Machine-learning estimates for real and hypothetical materials (not simulated directly):

ML-r2SCAN+rVV10 and r2SCAN run on La3ThSe7 (space group Imm2, orthorhombic) finished: size of hydrostatic d = 2.06 pC/N
ML-r2SCAN+rVV10 run on Zr2ScSe (space group P21/c) finished: states at Fermi level = 0.70 per eV per atom
ML-r2SCAN+rVV10 run on YAu2BiTe4 (space group I222, orthorhombic) finished: Debye temperature = 117 K
ML-r2SCAN+SOC run on Ac3AgSiS7 (space group P6_3, hexagonal) finished: conduction spin splitting = 0.2 meV